# Learned estimates of DFT results for known or invented materials (not first-principles results)

Calculations on Te<sub>57</sub>Si<sub>22</sub>Sb<sub>11</sub>Ge<sub>10</sub> glass with ML-r2SCAN with HSE06's shift (remark: a learned potential made the glass; this method failed a lab check) yield an estimated Tauc gap of 0.9 eV.
With ML-DFT (r2SCAN), we obtain for Ag with In in solid solution (450 K) a free energy of solute segregation to grain boundaries of -0.1 eV.
With ML-hybrid DFT (HSE06), we obtain for a (10-2) slab of Zr<sub>2</sub>Cu<sub>2</sub>O<sub>5</sub> [P2<sub>1</sub>/c] (from the bulk band edges) an ionization potential of 5.7 eV.
Calculations on BiSc<sub>4</sub>S<sub>2</sub> [R-3m] with ML-DFT (r2SCAN) yield an estimated energy band gap of 0.0 eV.